Surrogate-model predictions

C2/c SrAl$_{4}$O$_{7}$(001) with a P4$_{2}$/mnm IrO$_{2}$(100) overlayer was studied in surrogate r2SCAN+rVV10 (remark: this method failed a lab check: work of separation), where its interfacial work of separation equals 2.2 J/m2.
P-4m2 InGaAs$_{2}$(001) [zincblende (100)] with a F-43m ZnTe(100) overlayer was studied in surrogate r2SCAN+rVV10, where its interfacial work of separation equals 1.1 J/m2.
Within surrogate r2SCAN+rVV10, F-43m CdS(110) with a P2$_{1}$/m Pt$_{6}$Si$_{5}$(001) overlayer (remark: this method failed a lab check: work of separation) is found to have an interfacial work of separation of 1.1 J/m2.
Within surrogate r2SCAN+rVV10, P63mc ZnS(0001)A [4H polytype] on P-3m1 La2O3(0001) is found to have an interfacial work of separation of 1.1 J/m2.
Within surrogate r2SCAN+rVV10, Fm-3m Ag(111) with a P4/mmm FePt(100) overlayer is found to have an interfacial work of separation of 2.6 J/m2.
Within surrogate r2SCAN+rVV10, I41/amd WB(001) on I4/mcm TiSb2(101) is found to have an interfacial work of separation of 2.4 J/m2.
P6$_{3}$/mmc SrCuAs(0001) with an Im-3m Li(111) overlayer was studied in surrogate r2SCAN+rVV10 (remark: this method failed a lab check: work of separation), where its interfacial work of separation equals 1.3 J/m2.
Within surrogate r2SCAN+rVV10, Fd-3m SrPd$_{2}$(100) with a Pm-3m ThRh$_{3}$(100) overlayer is found to have an interfacial work of separation of 3 J/m2.
Pna2$_{1}$ MgGeN$_{2}$(010) with a P6$_{3}$/mcm Zr$_{5}$Si$_{3}$(10-10) overlayer was studied in surrogate r2SCAN+rVV10 (remark: this method failed a lab check: work of separation), where its interfacial work of separation equals 3 J/m2.
the SrF$_{2}$(110)–Au(001) interface was studied in surrogate r2SCAN+rVV10 (remark: this method failed a lab check: a work of adhesion's change between two substrates), where its interfacial work of separation equals 0.5 J/m2.
Within surrogate r2SCAN+rVV10, Pm-3m SrMg(100) on I4/mmm WSi2(101) is found to have an interfacial work of separation of 2.5 J/m2.
Pm-3m ZrRh3(110) on P21/c Ca3WO6(10-1) was studied in surrogate r2SCAN+rVV10 (remark: this method failed a lab check: work of separation), where its interfacial work of separation equals 2.1 J/m2.
Cr(110) on HfSiO4(101) (zircon structure) was studied in surrogate r2SCAN+rVV10 (remark: this method failed a lab check: a work of adhesion's change between two substrates), where its interfacial work of separation equals 1.6 J/m2.
P-3m1 CaCd$_{2}$Sb$_{2}$(01-11) with a Fm-3m Cu(111) overlayer was studied in surrogate r2SCAN+rVV10 (remark: this method failed a lab check: work of separation), where its interfacial work of separation equals 1.5 J/m2.
Within surrogate r2SCAN+rVV10, Fm-3m CaS(100) with a P-6m2 LiPd(0001) overlayer (remark: this method failed a lab check: work of separation) is found to have an interfacial work of separation of 0.9 J/m2.
Within surrogate r2SCAN+rVV10, the YVO$_{4}$(110)–Pd(111) interface (remark: this method failed a lab check: a work of adhesion's change between two substrates) is found to have an interfacial work of separation of 0.9 J/m2.
Within surrogate r2SCAN+rVV10, Cmcm CaSO$_{4}$(001) with a Fm-3m HfO$_{2}$(111) overlayer is found to have an interfacial work of separation of 0.8 J/m2.
I4/mmm VNi$_{3}$(001) with a C2/m NbAs$_{2}$(20-1) overlayer was studied in surrogate r2SCAN+rVV10, where its interfacial work of separation equals 3.7 J/m2.
a film of K2PtCl4(001) on hexagonal CdS(10-10) was studied in surrogate r2SCAN+rVV10, where its interfacial work of separation equals 0.3 J/m2.
Within surrogate r2SCAN+rVV10, Fm-3m Pd(110) on Im-3m Na(110) is found to have an interfacial work of separation of 1.9 J/m2.
P2$_{1}$/m TiS$_{3}$(10-1) with a Cmc2$_{1}$ MoP$_{2}$(010) overlayer was studied in surrogate r2SCAN+rVV10 (remark: this method failed a lab check: work of separation), where its interfacial work of separation equals 0.5 J/m2.
Within surrogate r2SCAN+rVV10, P42/mnm IrO2(100) on Pnma Sb2S3(100) (remark: this method failed a lab check: work of separation) is found to have an interfacial work of separation of 1.3 J/m2.
Within surrogate r2SCAN+rVV10, P4$_{2}$/ncm AuI(001) with a P6$_{3}$/mmc V$_{2}$GaC(10-10) overlayer (remark: this method failed a lab check: work of separation) is found to have an interfacial work of separation of 0.5 J/m2.
Pm-3m CsBr(110) on I4/mmm Tb2O2Te(103) was studied in surrogate r2SCAN+rVV10, where its interfacial work of separation equals 0.4 J/m2.